Estimates for ideal, clean interfaces

Crystal	Method	Remark	Result
Sr(111) on a N-terminated TaN(0001) (tungsten carbide type) substrate	ML-estimated r2SCAN+rVV10	this method has passed no lab check, and failed one on pairs that react	interface separation energy 3.58 J m-2
Cu3Ge(100) (Pmmn) on a Pd4Se(100) (P-421c) substrate	ML-estimated r2SCAN+rVV10	-	work of separation per unit area 3.19 J m-2